Surrogate-model predictions

With ML-estimated r2SCAN+rVV10, we obtain for the Mo₂B(001) (I4/mcm)/TlCl(100) (Pm3̄m) interface (remark: this method failed a lab check: work of separation) a work of separation of 0.6 J/m². Calculations on Fm-3m NiSi2(110) on P63/mmc NiAs(10-11) with ML-estimated r2SCAN+rVV10 yield a work of separation of 2.3 J/m².